Formula; Symmetry; Method; Electron effective mass m* [mₑ]
K2FeV2O7; P-421m; ML-HSE06 with spin-orbit coupling where it matters, over all directions; 13